Properties predicted by machine learning for real and hypothetical materials:

1. Ba2GeSe in Cmcm: ML-DFT-r2SCAN elastic modulus (E) 48.4 GPa